{"compound": "FrMg6AlTi3O13(OH)F", "space_group": "P-1", "method": "ML-r²SCAN", "shear modulus G [GPa]": 33.9}
{"compound": "Ta2C in contact with β-Ga2O3(001)", "method": "ML-r²SCAN", "areal energy density of the interface [J/m2]": -0.13}
{"compound": "amorphous Hf67Ti18Sr15 oxide", "method": "ML-r2SCAN+rVV10", "remark": "a learned potential made the glass", "dens. [g/cm^3]": 7.72}
{"compound": "tetragonal Ti5Te4(110)/trigonal SrZn2As2(10-11) Schottky contact", "method": "ML-r2SCAN+rVV10 with HSE06 band edges", "remark": "this method failed a lab check", "barrier height ΦBn [eV]": 0.75}
{"compound": "Ni2V4MoO15", "space_group": "P1", "method": "ML-HSE06", "clamped-ion dielectric permittivity ε(∞)": 4.68}
{"compound": "KTlLa4O4Te3", "space_group": "P4/mmm", "method": "ML-r²SCAN", "remark": "without LO-TO splitting", "ω_max(Γ) [1/cm]": 460}
{"compound": "a-Hf0.73Mg0.16B0.11O1.78", "method": "ML-r2SCAN+rVV10", "remark": "a learned potential made the glass", "dens. [g/cm^3]": 8.19}
{"compound": "BiCu4Ti2TaO12", "space_group": "Cmc21", "method": "ML-HSE06", "predicted energy band gap [eV]": 3.02}
{"compound": "1L-PdS2/Cu(111) interface", "method": "ML-r2SCAN+rVV10 with HSE06 band edges", "remark": "this method failed a lab check", "barrier height ΦBn [eV]": 0.58}
{"compound": "RbMn2Cr2NiO12", "space_group": "P-3", "method": "ML-r2SCAN+U", "effective mass of a hole (m*h) [m₀]": 7.5}
{"compound": "Zr24As8N", "space_group": "P2", "system": "(201) slab", "method": "ML-r2SCAN+rVV10", "WF [eV]": 3.59}
{"compound": "Ta6CuC7", "space_group": "R-3", "method": "ML-r²SCAN", "shear modulus G [GPa]": 190}
{"compound": "PrCaPSe", "space_group": "P3m1", "method": "ML-r2SCAN+rVV10", "shear modulus G [GPa]": 34.1}
{"compound": "NaCaZnAgBr6", "space_group": "C2/c", "method": "ML-r2SCAN+rVV10", "effective mass of a hole (m*h) [m₀]": 2.92}
{"compound": "SmAu4Si2", "space_group": "Cmmm", "method": "ML-r²SCAN", "shear modulus G [GPa]": 36.5}
{"compound": "MgIn2Co2Ni", "space_group": "P2", "method": "ML-r²SCAN", "formation enthalpy [eV per atom]": 0.02}
{"compound": "Hf2Pd in contact with F-terminated diamond(111)", "method": "ML-r²SCAN", "areal energy density of the interface [J/m2]": -4.02}
{"compound": "a-Ir0.69B0.16Nb0.15", "method": "ML-r²SCAN", "remark": "a learned potential made the glass; the modulus is about 15% above a fully relaxed glass's", "elastic modulus [GPa]": 187}
{"compound": "Sr3IrO7", "space_group": "P-1", "system": "(102) slab", "method": "ML-r²SCAN", "WF [eV]": 5.14}
{"compound": "TaPd2 in contact with CdSe(000-1)", "method": "ML-r²SCAN", "areal energy density of the interface [J/m2]": 0.74}
{"compound": "BaAlGa6Si2Ag2", "space_group": "R-3m", "method": "ML-r²SCAN", "predicted energy band gap [eV]": 0.00}
{"compound": "Sc4Ga2O", "space_group": "I4/mmm", "method": "ML-r²SCAN", "predicted energy band gap [eV]": 0.00}
{"compound": "NaY(SO4)2", "space_group": "I-4", "method": "ML-r2SCANh", "remark": "without LO-TO splitting", "ω_max(Γ) [1/cm]": 1161}
{"compound": "ScAg2Au", "space_group": "F-43m", "method": "ML-r²SCAN", "formation enthalpy [eV per atom]": -0.36}